Estimated by a model fitted to DFT

Compound & Theory & Remark & Work of separation [J/m²] \\
\hline
AgMg (110) deposited on RhSi (110) & ML-estimated r2SCAN+rVV10 & this method has passed no lab check, and failed one on pairs that react & 2.28 \\
Pm-3m MgAg (110) on Cmc2$_{1}$ Ag$_{2}$GeS$_{3}$ (100) & ML-estimated r2SCAN+rVV10 & this method failed a lab check: work of separation & 1.02 \\
Pnnm Pd$_{2}$B (010) on P6$_{2}$22 NbSi$_{2}$ (10-10) & ML-estimated r2SCAN+rVV10 & - & 3.59 \\
P-3m1 Ag2F(01-11) on Pm-3m ScF3(110) & ML-estimated r2SCAN+rVV10 & this method failed a lab check: work of separation & 0.54 \\
Fm-3m BaSe(100) on R-3m LaCuO2(11-20) & ML-estimated r2SCAN+rVV10 & - & 0.57 \\
Fd-3m LaRu$_{2}$ (100) on I4/mmm Sr$_{4}$As$_{2}$O (001) & ML-estimated r2SCAN+rVV10 & this method failed a lab check: work of separation & 1.43 \\
Imma Zn2SnO4(010) [spinel (110)] on P-4m2 AlInAs2(100) [zincblende (110)] & ML-estimated r2SCAN+rVV10 & - & 2.37 \\
P63/mmc Er(0001) on P4/nmm LaOF(101) & ML-estimated r2SCAN+rVV10 & this method failed a lab check: work of separation & 1.42 \\
R-3m Pt$_{2}$Te$_{3}$ (0001) on P6/mmm YSi$_{2}$ (10-11) & ML-estimated r2SCAN+rVV10 & - & 0.63 \\
Fm-3m Au (111) on Pnnm OsSb$_{2}$ (010) & ML-estimated r2SCAN+rVV10 & this method failed a lab check: work of separation & 1.5 \\
Cmcm La3TaO7(001) on I-42d ZnGeAs2(100) & ML-estimated r2SCAN+rVV10 & - & 1.21 \\
P6/mmm TaB2(0001) on R-3m SrSn2As2(0001) & ML-estimated r2SCAN+rVV10 & - & 1.89 \\